AgMoSe2(AsSe4) in Pnma, (001) surface | ML-r²SCAN | valence band maximum below the vacuum level 5.28 eV
trigonal Li₅MgSbTe₂ in P3̄m1, (0001) facet | ML-r²SCAN+rVV10 | valence band maximum below the vacuum level 3.66 eV
InGaBr3 in P21/c, (010) surface | ML-r²SCAN | valence band maximum below the vacuum level 6.31 eV
triclinic K₂Na₄Li₃In₃Sb₆ in P1̄, (110) facet | ML-r²SCAN+rVV10 | valence band maximum below the vacuum level 3.55 eV
triclinic Si₃AsS₆ in P1̄, (001) facet | ML-r²SCAN+rVV10 | valence band maximum below the vacuum level 6.11 eV
CaLiBr3 in Cmcm, (010) surface | ML-r²SCAN+rVV10 | valence band maximum below the vacuum level 7.23 eV
monoclinic LiH₅Ba₃O₄ in P2₁/c, (001) facet | ML-r²SCAN+rVV10 | valence band maximum below the vacuum level 4.25 eV
orthorhombic arsenic pentoxide, (010) facet | ML-r²SCAN | valence band maximum below the vacuum level 9.20 eV
monoclinic Ge₂As₂Se₇ in Pc, (100) facet | ML-r²SCAN | valence band maximum below the vacuum level 5.86 eV
monoclinic CaY₂IrO₆ in P2₁/c, (001) facet | ML-r²SCAN | valence band maximum below the vacuum level 3.05 eV
tetragonal HfSnO₄ in I4̄2m, (101) facet | ML-r²SCAN | valence band maximum below the vacuum level 7.15 eV
tetragonal AlIn₅Ga₂N₈ in P4̄m2, (100) facet | ML-r²SCAN | valence band maximum below the vacuum level 5.29 eV
Cs2AgGa3F12 in R-3m, (0001) surface | ML-r²SCAN | valence band maximum below the vacuum level 4.94 eV
triclinic C₇H₈CuIN₂O in P1̄, (010) facet | ML-r²SCAN | valence band maximum below the vacuum level 4.36 eV
tetragonal CaHfN₂ in P4/nmm, (001) facet | ML-r²SCAN | valence band maximum below the vacuum level 3.03 eV
tetragonal Sc₂InH₃O₆ in I4/m, (001) facet | ML-r²SCAN+rVV10 | valence band maximum below the vacuum level 5.81 eV